Machine-learning estimates for known or invented materials (not first-principles results)

When Ba5GeBi2RuO13 [P1] is calculated with ML-hybrid DFT (HSE06), the high-frequency relative permittivity is 5.33.

When PbCu2SrBa2O6 [P4/mmm] is calculated with ML-hybrid DFT (HSE06), the high-frequency relative permittivity is 4.86.

When Rb2H2 [P-62m] is calculated with ML-r²SCAN and r²SCAN+rVV10, the high-frequency relative permittivity is 2.63.

We ran ML-DFT (r2SCAN) on InMgCoTe3 [Cm] and found that its high-frequency dielectric constant ε_∞ (r2SCAN) is 9.5.

When Gd2CF2 [P-3m1] is calculated with ML-DFT (r2SCAN), the high-frequency relative permittivity is 6.85.

We ran ML-HSE06, on the structure from r²SCAN+rVV10 on MgHfS3 [P1] and found that its ε_∞ (HSE06) is 6.23.

We ran ML-DFT (r2SCAN) on TiUO5 [C2/c] and found that its high-frequency relative permittivity is 5.51.

When Zn3O5C [Pbam] is calculated with ML-hybrid DFT (HSE06), the high-frequency relative permittivity is 3.38.

We ran ML-DFT (r2SCAN) on WNb5Li5O18 [P1] and found that its high-frequency dielectric constant ε_∞ (r2SCAN) is 4.82.

We ran ML-DFT (r2SCAN) on CeGa2S4 [P4/nnc] and found that its high-frequency dielectric constant ε_∞ (r2SCAN) is 5.96.

We ran ML-hybrid DFT (HSE06) on AgPSe3 [C2/m] and found that its high-frequency relative permittivity is 7.80.

When UBa2TeO7 [P-1] is calculated with ML-DFT (r2SCAN), the high-frequency dielectric constant ε_∞ (r2SCAN) is 4.12.

When UGdLiF8 [I-4] is calculated with ML-r²SCAN+U and HSE06, the high-frequency relative permittivity is 2.42.

When CdGd2Rb6Fr3I17 [Pbca] is calculated with ML-DFT (r2SCAN), the high-frequency relative permittivity is 3.27.

When Mg4SbBr5 [I41/amd] is calculated with ML-DFT (r2SCAN), the high-frequency relative permittivity is 4.19.

When CdLiCsTe2 [I-4m2] is calculated with ML-DFT (r2SCAN), the high-frequency dielectric constant ε_∞ (r2SCAN) is 5.36.